Learned estimates of DFT results for materials that may not exist (not simulated directly)

With ML-r2SCAN+rVV10 with HSE06 band edges, we obtain for a B2 HoRh(110) contact to rhombohedral Bi<sub>2</sub>Te<sub>2</sub>Se(0001) (remark: this method failed a lab check; 4f levels left out) a p-type Schottky barrier of 0.91 eV. With ML-r2SCAN+rVV10 with HSE06 band edges, we obtain for a CrB-type NiB(010) contact to orthorhombic ZnGeN<sub>2</sub>(100) (remark: this method failed a lab check) a p-type Schottky barrier of 1.81 eV.